Q: What does ML-r2SCAN with hybrid band edges give for amorphous Tm0.5Zr0.5O1.07N0.46/4H-SiC (remark: a learned potential made the glass; this method failed a lab check; 4f levels left out)?
A: The barrier height for electrons going from the semiconductor to the insulator is -0.2 eV.

Q: What does ML-r2SCAN with hybrid band edges give for amorphous Hf0.1Sn0.9O2/GaN (remark: a learned potential made the glass; this method failed a lab check)?
A: The barrier height for electrons going from the semiconductor to the insulator is -1.0 eV.

Task: estimate the ML-r2SCAN with hybrid band edges result for amorphous Si0.7Ga0.3O1.13P0.48/GaN (remark: a learned potential made the glass; this method failed a lab check).
Answer: barrier height for electrons going from the semiconductor to the insulator 2.7 eV

Q: What does ML-r2SCAN with hybrid band edges give for amorphous Sm2O3/GaAs (remark: a learned potential made the glass; this method failed a lab check; 4f levels left out)?
A: The barrier height for electrons going from the semiconductor to the insulator is 1.6 eV.

Task: estimate the ML-r2SCAN with hybrid band edges result for amorphous Hf0.9Ba0.1O1.16N0.5/4H-SiC (remark: a learned potential made the glass; this method failed a lab check).
Answer: barrier height for electrons going from the semiconductor to the insulator 0.2 eV

Task: estimate the ML-r2SCAN with hybrid band edges result for amorphous Nd0.7Nb0.3O1.8/ML MoTe2 (remark: a learned potential made the glass; this method failed a lab check; 4f levels left out).
Answer: barrier height for electrons going from the semiconductor to the insulator 2.3 eV

Task: estimate the ML-r2SCAN with hybrid band edges result for amorphous Sr0.9Hf0.1Te1.1/GaN (remark: a learned potential made the glass; this method failed a lab check).
Answer: barrier height for electrons going from the semiconductor to the insulator 1.2 eV

Task: estimate the ML-r2SCAN with hybrid band edges result for amorphous Ti0.9Sc0.1O1.95 on GaSb (remark: a learned potential made the glass; this method failed a lab check).
Answer: barrier height for electrons going from the semiconductor to the insulator 0.8 eV

Task: estimate the ML-r2SCAN with hybrid band edges result for amorphous Sn0.8La0.2O1.9/GaN (remark: a learned potential made the glass; this method failed a lab check).
Answer: barrier height for electrons going from the semiconductor to the insulator -0.7 eV

Q: What does ML-r2SCAN with hybrid band edges give for amorphous Sc0.9Sn0.1O1.55 on InAlAs2 (remark: a learned potential made the glass; this method failed a lab check)?
A: The barrier height for electrons going from the semiconductor to the insulator is 1.5 eV.

Q: What does ML-r2SCAN with hybrid band edges give for amorphous Y0.9Ge0.1O1.55/GaN (remark: a learned potential made the glass; this method failed a lab check)?
A: The barrier height for electrons going from the semiconductor to the insulator is 1.4 eV.

Q: What does ML-r2SCAN with hybrid band edges give for amorphous Nd1O1.29N0.14 on InAlAs2 (remark: a learned potential made the glass; this method failed a lab check; 4f levels left out)?
A: The barrier height for electrons going from the semiconductor to the insulator is 1.4 eV.

Q: What does ML-r2SCAN with hybrid band edges give for amorphous Ti0.9Sc0.1O1.95/ML MoS2 (remark: a learned potential made the glass; this method failed a lab check)?
A: The barrier height for electrons going from the semiconductor to the insulator is 0.5 eV.

Task: estimate the ML-r2SCAN with hybrid band edges result for amorphous Nb0.9In0.1O2.4 on monolayer WSe2 (remark: a learned potential made the glass; this method failed a lab check).
Answer: barrier height for electrons going from the semiconductor to the insulator -0.4 eV

Q: What does ML-r2SCAN with hybrid band edges give for amorphous AlNbO4/ML MoS2 (remark: a learned potential made the glass; this method failed a lab check)?
A: The barrier height for electrons going from the semiconductor to the insulator is 1.0 eV.

Task: estimate the ML-r2SCAN with hybrid band edges result for amorphous Tb0.8B0.2O1.5/GaN (remark: a learned potential made the glass; this method failed a lab check; 4f levels left out).
Answer: barrier height for electrons going from the semiconductor to the insulator 1.8 eV

Q: What does ML-r2SCAN with hybrid band edges give for amorphous SiO2 on InAs (remark: a learned potential made the glass; this method failed a lab check)?
A: The barrier height for electrons going from the semiconductor to the insulator is 5.1 eV.

Q: What does ML-r2SCAN with hybrid band edges give for amorphous Mg0.9Nd0.1O1.05/ML MoS2 (remark: a learned potential made the glass; this method failed a lab check; 4f levels left out)?
A: The barrier height for electrons going from the semiconductor to the insulator is 3.1 eV.

Q: What does ML-r2SCAN with hybrid band edges give for amorphous Si0.4Zr0.6O2/GaSb (remark: a learned potential made the glass; this method failed a lab check)?
A: The barrier height for electrons going from the semiconductor to the insulator is 2.4 eV.

Task: estimate the ML-r2SCAN with hybrid band edges result for amorphous Al0.8Hf0.2O1.6/ML WS2 (remark: a learned potential made the glass; this method failed a lab check).
Answer: barrier height for electrons going from the semiconductor to the insulator 1.9 eV

Q: What does ML-r2SCAN with hybrid band edges give for amorphous Sc0.7Si0.3OY0.43/ML MoS2 (remark: a learned potential made the glass; this method failed a lab check)?
A: The barrier height for electrons going from the semiconductor to the insulator is 2.7 eV.

Task: estimate the ML-r2SCAN with hybrid band edges result for amorphous Si0.6Mg0.4O1.6 on InAs (remark: a learned potential made the glass; this method failed a lab check).
Answer: barrier height for electrons going from the semiconductor to the insulator 4.4 eV

Task: estimate the ML-r2SCAN with hybrid band edges result for amorphous Zr0.9La0.1O1.19N0.51/Ge7Sn (remark: a learned potential made the glass; this method failed a lab check).
Answer: barrier height for electrons going from the semiconductor to the insulator 2.0 eV

Task: estimate the ML-r2SCAN with hybrid band edges result for amorphous Sr0.7Nb0.3O1.84Hf0.2 on 4H-SiC (remark: a learned potential made the glass; this method failed a lab check).
Answer: barrier height for electrons going from the semiconductor to the insulator -0.1 eV

Q: What does ML-r2SCAN with hybrid band edges give for amorphous LuScO3 on 4H-SiC (remark: a learned potential made the glass; this method failed a lab check)?
A: The barrier height for electrons going from the semiconductor to the insulator is 0.4 eV.

Q: What does ML-r2SCAN with hybrid band edges give for amorphous Al0.8In0.2O1.9/4H-SiC (remark: a learned potential made the glass; this method failed a lab check)?
A: The barrier height for electrons going from the semiconductor to the insulator is -0.4 eV.

Task: estimate the ML-r2SCAN with hybrid band edges result for amorphous B0.6Si0.4O1.24N0.31/ML MoTe2 (remark: a learned potential made the glass; this method failed a lab check).
Answer: barrier height for electrons going from the semiconductor to the insulator 2.6 eV

Task: estimate the ML-r2SCAN with hybrid band edges result for amorphous Ta0.9La0.1O2.4/GaN (remark: a learned potential made the glass; this method failed a lab check).
Answer: barrier height for electrons going from the semiconductor to the insulator 1.4 eV

Task: estimate the ML-r2SCAN with hybrid band edges result for amorphous Sc0.6Si0.4O1.7/ML WS2 (remark: a learned potential made the glass; this method failed a lab check).
Answer: barrier height for electrons going from the semiconductor to the insulator 2.2 eV

Task: estimate the ML-r2SCAN with hybrid band edges result for amorphous Sn0.6Hf0.4O2 on monolayer WS2 (remark: a learned potential made the glass; this method failed a lab check).
Answer: barrier height for electrons going from the semiconductor to the insulator -0.6 eV

Task: estimate the ML-r2SCAN with hybrid band edges, after melting in r2SCAN result for amorphous Al2Si2O7/GaAs (remark: this method failed a lab check).
Answer: barrier height for electrons going from the semiconductor to the insulator 3.3 eV

Q: What does ML-r2SCAN with hybrid band edges give for amorphous B2Ge2O7 on GaN (remark: a learned potential made the glass; this method failed a lab check)?
A: The barrier height for electrons going from the semiconductor to the insulator is 2.4 eV.